Estimated by a model fitted to DFT

Crystal; Method; Work per unit area to separate the interface into two free surfaces [J/m²]
Ge4As2Te7(0001)/Cs2TeCl6(111) stack; ML-predicted r2SCAN+rVV10; 0.21